Surrogate-model predictions

[estimated HSE06] silicon, complex of Zn on the Si sublattice and a single Mn interstitial at nearest-neighbour separation: equilibrium binding energy at mid-gap = 2.01 eV
[estimated HSE06] wurtzite GaN, Sc in place of one Ga atom paired with a Co_i interstitial: binding energy (Fermi level at mid-gap) = 0.27 eV